Estimates from a network trained on simulations for known or invented materials.

CdRh2Lu3(100) surface (P4/mmm, no. 123) by ML-RPBE → RPBE adsorption energy of CO -1.78 eV
Co17Se20 (Amm2) by ML-r2SCAN → ħω_p 1.07 eV
LiRb2SbTe4 (I-42m, no. 121) by ML-r2SCAN → formation enthalpy -0.81 eV per atom
crystalline Sc3NbC4 on amorphous HfO2 with 7 O/nm² between them by ML-r2SCAN (remark: a learned potential made the glass; this method failed a lab check) → WF_eff 3.83 eV
As5B3 (I4/mcm), (100) surface by ML-r2SCAN → surface energy 0.50 J m-2
VRh/SiGe(110) by ML-r2SCAN with HSE06 band edges (remark: this method failed a lab check) → Schottky barrier height for electrons 0.73 eV
MgGeP2 (magnesium germanium phosphide) (Pna21, no. 33), (100) surface by ML-r2SCAN → S adsorption energy (r2SCAN) -0.67 eV
a-SiO2/a-HfO2 heterostructure with a ternary oxide interlayer of 75 cation% B and 25 cation% Eu by ML-r2SCAN (remark: a learned potential made the glass; this method failed a lab check; the HfO2 is largely crystalline) → ΔVt -0.270 V
BiInCr6(111) surface (Pm-3, no. 200) by ML-r2SCAN → surface energy 1.20 J m-2
glassy Si0.63Y0.37OxNy (N/(N+O) = 0.14) by an ML model of a learned potential → specific mass 3.54 g/cm^3
monolayer h-BN on Ag(100) by ML-r2SCAN+rVV10 → ideal work of separation (unrelaxed) 0.39 J m-2
glassy SiO2-Ta2O5-BaO (14.9 mol% Ta2O5 and 12.6 mol% BaO, balance SiO2) by ML-r2SCAN+rVV10 (remark: a learned potential made the glass) → formation energy per atom -3.03 eV per atom
VInMg2 (P4/mmm, no. 123) by ML-r2SCAN → formation enthalpy -0.04 eV per atom
UKRb2Cl6 (C2/m, no. 12) by ML-r2SCAN+U → effective mass (holes) 29.4 m₀
interface between Tl(0001) and B-ended CuAl2-type Mo2B(001) by ML-r2SCAN+rVV10 (remark: this method failed a lab check) → ideal work of separation 1.54 J m-2
Ba2PbO4 (P21/c) by ML-r2SCAN (remark: without LO-TO splitting) → ω_max(Γ) 604 cm-1